Calculated results with some random noise added

According to approximate HSE06, a C-on-O substitution neighboring an Y-on-Hf substitution (C_O–Y_Hf) in HfO₂ (Pca2₁) has a binding energy (positive if they attract) (C_O(0) + Y_Hf(-1) → C_O–Y_Hf(-1)) of 0.47 eV.